This document contains no calculations or measurements, only machine-learned estimates of what each named method would give. Some random noise has been added.

At the ML-HSE06 level, the interstitial detachment energy (cost of moving the added interstitial far from the cluster, all species neutral) for Cr at an interstitial site attached to a monovacancy with two Mg substituted in its first shell in germanium is 1.38 eV.
Here the binding energy (drop in energy from two distant neutral defects to one neutral pair) for the nearest-neighbour pair of O on the Si sublattice and one Ga atom in place of a host Si atom in SiGe is given by ML-HSE06 as 1.04 eV.
The ML-HSE06 number for the binding energy (energy released when two neutral defects form a neutral pair) of the 1NN complex of an empty Si lattice site with Cr occupying one Si site in SiGe (F-43m) is about 0.4 eV.
System: the 1NN complex of the N-on-Si substitution with Al at an interstitial site in SiGe, ordered as zinc blende (the real alloy is random); functional: ML-HSE06; neutral-pair binding energy (positive when the pair is more stable than its separate neutral parts): about 3.49 eV.
Modelling the nearest-neighbour pair of a single vanadium interstitial and an interstitial W atom in silicon with ML-HSE06, one finds that the defect-pair binding energy (all species neutral, positive for attraction) is 1.1 eV.
Turning to a vacancy with two Be on neighbouring lattice sites in Si after capturing one Ni atom in an interstitial position (remark: all defects neutral), the ML-HSE06 incremental interstitial binding energy amounts to about 2.1 eV.
Going by ML-HSE06, the pair binding energy (neutral charge states, negative if unbound) for an extra W atom between lattice sites in the first coordination shell of substitutional Hf on the Ge site in Ge should be about 1.5 eV.
For a complex of one Hf atom in place of a host Si atom and an extra Mn atom between lattice sites at nearest-neighbour separation in Si (Fd-3m), the neutral-pair binding energy at the ML-HSE06 level of theory is 1.6 eV.
Using ML-HSE06, we find that the defect-pair binding energy (all species neutral, positive for attraction) for the nearest-neighbour pair of interstitial Al and one Zn atom in an interstitial position in silicon is 1.4 eV.
